Surrogate-model predictions

compound  functional  remark  result
P-3m1 SrMg2As2(0001) on P-3m1 Ge2Sb2Te5(0001)  surrogate r2SCAN+rVV10  -  separation work 0.55 J/m²
Ca(001) on V-ended V3Si(001) (A15 structure)  surrogate r2SCAN+rVV10  this method has passed no lab check, and failed one on pairs that react  ideal work of separation (W_sep) 2.01 J/m²
Na(111) [Im-3m]/ZrSe2(0001) [P-3m1] junction  surrogate r2SCAN+rVV10  this method failed a lab check: work of separation  separation work 1.15 J/m²
YMg(100) [Pm-3m]/TiB(001) [Pnma] junction  surrogate r2SCAN+rVV10  -  separation work 3.11 J/m²
P-3m1 Ni2In3(10-10) on Fm-3m MgSe(100)  surrogate r2SCAN+rVV10  this method failed a lab check: work of separation  separation work 0.73 J/m²
ZrO2(100) [Pca21]/Sr4As2O(001) [I4/mmm] junction  surrogate r2SCAN+rVV10  -  separation work 1.29 J/m²
PtSb(10-10) [P63/mmc]/PdGe(111) [Pnma] junction  surrogate r2SCAN+rVV10  -  separation work 1.6 J/m²
RhF3(01-12) [R-3c]/Li3Sb(111) [Fm-3m] junction  surrogate r2SCAN+rVV10  -  separation work 2.18 J/m²
Na(110) on TiO2(110) (brookite structure)  surrogate r2SCAN+rVV10  this method failed a lab check: a work of adhesion's change between two substrates  ideal work of separation (W_sep) 1.37 J/m²
Nb3Au(111) [Pm-3n]/HfO2(101) [P42/nmc] junction  surrogate r2SCAN+rVV10  this method failed a lab check: work of separation  separation work 2.2 J/m²
NiSi(111) [Pnma]/Tm(0001) [P63/mmc] junction  surrogate r2SCAN+rVV10  -  separation work 3.95 J/m²
Hf(0001) [P63/mmc]/Ta2C(01-11) [P-3m1] junction  surrogate r2SCAN+rVV10  -  separation work 4.67 J/m²
Ibam Ba2ZnAs2(010) on Pn-3m Ag2O(110)  surrogate r2SCAN+rVV10  -  separation work 1.73 J/m²
HfO2(210) (polar orthorhombic hafnia structure)/Ce(001) interface  surrogate r2SCAN+rVV10  this method failed a lab check: a work of adhesion's change between two substrates  ideal work of separation (W_sep) 1.82 J/m²
Cmcm Nb2B3(111) on Pm-3m AuZn(100)  surrogate r2SCAN+rVV10  -  separation work 2.9 J/m²
P6/mmm HfB2(0001) on I4/mcm Pt3Ge(101)  surrogate r2SCAN+rVV10  -  separation work 5.47 J/m²